Machine-learning estimates for real and hypothetical materials:

[ML-r²SCAN with HSE06 band edges] CoSn2 contact to GaN(10-10) (remark: this method failed a lab check): electron barrier = 1.15 eV
[ML-r²SCAN with HSE06 band edges] GdSi2 on H-terminated diamond(110) (remark: this method failed a lab check; 4f levels left out): electron barrier = 4.28 eV
[ML-r²SCAN with HSE06 band edges] Nb4N5 on ZnO(000-1) (remark: this method failed a lab check): electron barrier = 0.17 eV
[ML-r²SCAN with HSE06 band edges] RhGa contact to GaN(10-10) (remark: this method failed a lab check): electron barrier = 1.16 eV
[ML-r²SCAN with HSE06 band edges] CaMg2 contact to Ge(100) (remark: this method failed a lab check): electron barrier = 0.27 eV
[ML-r²SCAN with HSE06 band edges] AuGa2 contact to Si(100), with segregated Ga (remark: this method failed a lab check): electron barrier = 0.66 eV
[ML-r²SCAN with HSE06 band edges] RhSn contact to Ga2AsSb(001) (remark: this method failed a lab check): electron barrier = 0.15 eV
[ML-r²SCAN with HSE06 band edges] YIn3 contact to InAs(100) (remark: this method failed a lab check): electron barrier = -0.72 eV